# Neural-network predictions for materials that may not exist (not calculations)

Crystal, Symmetry, System, Theory, Remark, Acceptor ionization energy (0/-1) [eV]
SrP3, C2/m, silicon-on-phosphorus substitution, ML-DD-RSH-CAM, further charges may be stable, 0.08
Al4CS4, Cmc21, sulfur vacancy, ML-HSE, further charges may be stable, 3.25
Sn2GaPN4, Pmn21, antisite gallium on the nitrogen sublattice, ML-r2SCAN with HSE06 band edges, further charges may be stable, 1.12
CuAlSeS, I212121, sulfur vacancy, ML-r2SCAN with HSE06 band edges, further charges may be stable, 1.91
WMoS4, P-6m2, P on S's site, ML-r2SCAN+rVV10 with HSE06 band edges, further charges may be stable, 0.08
ordered Mg0.25Cd0.25Zn0.5Te, I-42m, lithium-on-magnesium substitution, ML-r2SCAN+rVV10 with HSE06 band edges, further charges may be stable, 0.11
yttrium(III) oxide, Pnma, manganese-on-yttrium substitution, ML-r2SCAN with HSE06 band edges, further charges may be stable, 2.27
ZnS, P63mc, S on Zn's site, ML-DD-RSH-CAM, further charges may be stable, 2.54
MgGeN2, Pna21, Sc on Ge's site, ML-r2SCAN with HSE06 band edges, further charges may be stable, 0.89
BaHfSe3, P63cm, potassium-on-barium substitution, ML-HSE, further charges may be stable, 0.05
Sr3MgHg2S2F6, P-1, Zr on S's site, ML-HSE, further charges may be stable, 2.41
CsVO2(NO3)2, P212121, antisite vanadium on the cesium sublattice, ML-r2SCAN with HSE06 band edges, further charges may be stable, 3.38
RuMo2Se4, P-1, fluorine-on-selenium substitution, ML-r2SCAN with HSE06 band edges, further charges may be stable, 0.95
orthorhombic zinc monoarsenide, -, carbon-on-arsenic substitution, ML-HSE, further charges may be stable, 0.00
silicon disulfide, P21/c, aluminum-on-silicon substitution, ML-r2SCAN with HSE06 band edges, further charges may be stable, 1.08
Na3Pr3Cr4Si2O22, P-1, nitrogen-on-oxygen substitution, ML-r2SCAN with HSE06 band edges, further charges may be stable; 4f levels left out, 2.24
CaLaAl3S7, P21, nitrogen-on-sulfur substitution, ML-r2SCAN with HSE06 band edges, further charges may be stable, 0.69
Li2TlSb, Fm-3m, indium-on-thallium substitution, ML-r2SCAN with HSE06 band edges, further charges may be stable, 0.16
calcium selenogallate, Fddd, magnesium-on-gallium substitution, ML-r2SCAN with HSE06 band edges, further charges may be stable, 0.43
CdGa2SnP4, I-4, oxygen-on-phosphorus substitution, ML-DD-RSH-CAM, further charges may be stable, 1.06
Ge2SeS3, Cm, N on Se's site, ML-DD-RSH-CAM, further charges may be stable, 1.91
Ge3O4, Pbam, nitrogen-on-oxygen substitution, ML-HSE, further charges may be stable, 0.67
Sr2VMoO6, Cmme, molybdenum interstitial, ML-r2SCAN with HSE06 band edges, further charges may be stable, 1.09
KSbSe3, P21/m, Nd on K's site, ML-HSE, further charges may be stable; 4f levels left out, 1.14